Estimates for ideal, clean interfaces

compound  method  remark  W_sep [J/m2]
Pm-3m FeCo(110)/Cmce KO(111) interface  ML-estimated r2SCAN+rVV10  this method failed a lab check: work of separation  0.59
Fm-3m Al(111) on P6/mmm LaCu2(10-10)  ML-estimated r2SCAN+rVV10  -  2.58
I41md NbP(001)/P-3m1 La2O3(0001) interface  ML-estimated r2SCAN+rVV10  this method failed a lab check: work of separation  2.2
I4/m Nb21S8(100)/P4/mbm Ta3B2(110) interface  ML-estimated r2SCAN+rVV10  -  4.46
P4/mmm MnIr(112)/F-43m TbNiSb(110) interface  ML-estimated r2SCAN+rVV10  this method failed a lab check: work of separation  3.1
P42/mnm Ti2N(110)/Fm-3m Rh(110) interface  ML-estimated r2SCAN+rVV10  -  6.31
P42/mnm IrO2(100) on Fm-3m Au(100)  ML-estimated r2SCAN+rVV10  -  1.4
I41/amd YSi2(001)/P63/mmc PtSn(10-11) interface  ML-estimated r2SCAN+rVV10  -  2.8
Cmcm DyCl3(001)/Pnma YScO3(001) interface  ML-estimated r2SCAN+rVV10  -  0.9
P6222 TaGe2(10-11)/P4/mmm Ca3BN3(110) interface  ML-estimated r2SCAN+rVV10  this method failed a lab check: work of separation  1.68
P6/mmm VB2(10-11) on I4/mmm Sr2ZnN2(001)  ML-estimated r2SCAN+rVV10  this method failed a lab check: work of separation  1.11
Fd-3m HfMo2(100)/Im-3m K(111) interface  ML-estimated r2SCAN+rVV10  -  1.2
P2/c InNbO4(110)/F-43m TaRuSb(110) interface  ML-estimated r2SCAN+rVV10  -  1.7
CuZn(110) on Ti-ended TiB2(0001) (aluminium diboride structure)  ML-estimated r2SCAN+rVV10  this method has passed no lab check, and failed one on pairs that react  4.1
Pnma Cr3C2(001) on C2/m Pt3Si(11-1)  ML-estimated r2SCAN+rVV10  -  4.28
Cmcm YSi(010) on Pm-3m LaMg(110)  ML-estimated r2SCAN+rVV10  -  1.47
P63/mmc InSe(0001) on R-3m KNdTe2(10-11)  ML-estimated r2SCAN+rVV10  -  0.18
Pm-3m HfRu(100) on F-43m ZnS(110)  ML-estimated r2SCAN+rVV10  this method failed a lab check: work of separation  2.27
I-42m Cu2ZnGeSe4(103)/Pm-3m CsCl(110) interface  ML-estimated r2SCAN+rVV10  -  0.33
rutile-structured GeO2(101)/In(101) interface  ML-estimated r2SCAN+rVV10  this method failed a lab check: a work of adhesion's change between two substrates  1.26
P63/mmc Sr(10-11)/Cmcm ScSi(010) interface  ML-estimated r2SCAN+rVV10  -  1.21
Im-3m W(111)/Pnma TiB(101) interface  ML-estimated r2SCAN+rVV10  -  4.91
P4/mbm YB4(100)/Im-3m V(100) interface  ML-estimated r2SCAN+rVV10  -  3.2
Fm-3m LaSe(100)/P63/mmc LiO(10-12) interface  ML-estimated r2SCAN+rVV10  this method failed a lab check: work of separation  3.99